monoclinic Pb8O13As2 [No. 12], V_Pb center, at the defect's most favorable μ limit by ML-r²SCAN with HSE06 band edges (remark: further charges may be stable) => E_form (E_F at midgap) 1.49 eV
orthorhombic Sc5Si4 [No. 62], (010)-oriented surface by ML-GGA-PBEsol => vacuum work function 4.86 eV